Rough figures, taken from calculations and perturbed at random.

According to approximate r2SCAN (Ansatz, on a learned potential's structure, mesh ang: 32), the per-defect segregation energy for a (10-11) grain boundary in Ru with C in hole 2 equals -0.64 eV.
[approximate r2SCAN meta-GGA] The energy barrier for three-dimensional migration for interstitial nickel (Ni_i) diffusion in MgO (magnesium monoxide) (charge state +2, unpaired electrons: 2) is about 0.20 eV.
In approximate r2SCAN meta-GGA, the (0/-2) charge transition level above the VBM associated with gallium substituting for zirconium adjacent to lanthanum substituting for zirconium (GaZr–LaZr) in monoclinic zirconium(IV) oxide (P21/c) (remark: the host may rearrange around Ga_Zr–La_Zr(0)) is 0.89 eV.
The binding energy Eb for (N_O–N_O)^{-1} formed from N_O^{-1} + N_O^{0} (energy released on pairing) for nitrogen substituting for oxygen adjacent to nitrogen substituting for oxygen (NO–NO) in α-aluminum(III) oxide, according to approximate r2SCAN meta-GGA, is about 0.35 eV.
Next is gallium substituting for tin adjacent to nitrogen substituting for oxygen (GaSn–NO) in rutile tin(IV) oxide (P42/mnm) (remark: Ga_Sn–N_O(+3) has rearranged away from the named sites; N_O(+4) may not be converged; the host may rearrange around N_O(+4)), where approximate PBE0 puts the binding energy Eb for (Ga_Sn–N_O)^{+3} formed from Ga_Sn^{-1} + N_O^{+4} (energy released on pairing) at about 3.67 eV.
Applied to arsenic substituted for germanium or silicon at the interface of Si0.75Ge0.25 grown on Si(110) (1.19 × 10¹⁴ atoms per square centimeter) (remark: the alloy is an ordered stand-in), approximate r2SCAN meta-GGA gives the site energy when replacing a host atom in the third silicon atomic layer, with the main interface site taken as zero as about 0.02 eV.
The conduction band offset (film relative to the substrate) that approximate r2SCAN+rVV10 with HSE06 band edges assigns to P-3m1 SrZn2As2(0001) covered by R-3m GeSb2Te4(0001) is -1.4 eV.
Note on Ca on Al's site next to a vacancy of Al in wurtzite AlN (P63mc) (remark: the host may rearrange around Ca_Al–v_Al(0); the host may rearrange around Ca_Al–v_Al(-1); Ca_Al–v_Al can rearrange into a lower defect): (0/-1) charge transition level above the VBM with approximate r2SCAN meta-GGA is about 0.7 eV.
Question: For aluminum substituting for silicon adjacent to carbon substituting for oxygen (AlSi–CO) in quartz (silicon(IV) oxide) (P3221) (remark: Al_Si–C_O(+3) may not be converged), what is the binding energy Eb for (Al_Si–C_O)^{+3} formed from Al_Si^{+1} + C_O^{+2} (energy released on pairing) in approximate r2SCAN meta-GGA? Answer: about 4.45 eV.
Approximate r2SCAN+rVV10 with HSE06 band edges predicts the conduction band offset (film relative to the substrate) for P63mc CdSe(10-10) covered by Fm-3m BaTe(100) to be 1.24 eV.
